{"compound": "Ba2In3P3Pt15", "space_group": "P3m1, trigonal", "method": "ML-r2SCAN", "formation energy [eV/atom]": -0.65}
{"compound": "MgGaSiAs3", "space_group": "P222_1, orthorhombic", "system": "temperature: 300", "method": "ML-r2SCAN+rVV10", "mean lattice thermal conductivity with one isotope of each element at 300 K by the Boltzmann equation in r2SCAN [W/(m K)]": 16.5}
{"compound": "palmierite-type Sr3V2O8(0001)/ZrSi2-type HfGe2(001) stack, lattice match 3", "method": "ML-r2SCAN+rVV10", "remark": "this method failed a lab check", "work of separation [J/m²]": 0.81}
{"compound": "AlCd2Ge2P5", "space_group": "P1", "system": "Cd migration by the vacancy mechanism, charge: 2, path: the easiest", "method": "ML-HSE06 on a learned potential's paths", "migration barrier [eV]": 0.98}
{"compound": "rhombohedral KYS2(0001)/cubic ZnS(100) heterojunction, lattice match 2", "method": "ML-r2SCAN+rVV10 with HSE06 band edges", "valence offset (film less substrate) [eV]": 0.74}
{"compound": "FeZrW glass (atomic ratio Fe:Zr:W = 68:21:11)", "method": "ML-r2SCAN", "remark": "a learned potential made the glass", "formation energy [eV/atom]": 0.15}
{"compound": "ZnCd2Te3", "space_group": "P-62m, hexagonal", "system": "temperature: 300", "method": "ML-r2SCAN", "mean lattice thermal conductivity with one isotope of each element at 300 K by the Boltzmann equation in r2SCAN [W/(m K)]": 3.6}
{"compound": "NaRhO2", "space_group": "R-3m, rhombohedral", "system": "pair of Na_Rh and Rh_Na antisite defects, charge: 0", "method": "ML-r2SCAN", "energy to exchange two nearby atoms [eV]": 2.76}